ML-r2SCAN+rVV10 gives PtTi2Se6 (C2/m) a minimum unscreened plasma frequency of 0.23 eV.

ML-r2SCAN+rVV10 predicts that Y5SnBi2Te7 (P4/nmm, no. 129) has a minimum unscreened plasma frequency of 0.46 eV.

ML-DFT (r2SCAN) predicts that PtRu3Au2 (P-1, no. 2) has a minimum unscreened plasma frequency of 3.46 eV.

ML-DFT (r2SCAN) gives Zr4Zn4Ir2Pd2Rh9 (Cmcm) a minimum unscreened plasma frequency of 2.66 eV.

ML-DFT (r2SCAN) gives La2CdAsB2 (P-6m2) a minimum unscreened plasma frequency of 2.35 eV.

ML-DFT (r2SCAN) predicts that Pd14NiSn (P4/mmm, no. 123) has a minimum unscreened plasma frequency of 4.06 eV.

ML-DFT (r2SCAN) gives Yb2Zn17 (R-3m) a minimum unscreened plasma frequency of 3.86 eV.

ML-DFT (r2SCAN) gives Al2V2ZnSi2Ru (R-3m, no. 166) a minimum unscreened plasma frequency of 1.60 eV.

ML-r2SCAN+rVV10 gives YAu2BiCa (P4/nmm) a minimum unscreened plasma frequency of 1.83 eV.

ML-DFT (r2SCAN) gives Sc2VCo2 (Immm, no. 71) a minimum unscreened plasma frequency of 2.27 eV.

ML-DFT (r2SCAN) gives Rh9Ir2Pt (P4/mmm, no. 123) a minimum unscreened plasma frequency of 7.14 eV.

ML-DFT (r2SCAN) gives Ti5Nb5Ir2 (C2/m, no. 12) a minimum unscreened plasma frequency of 2.71 eV.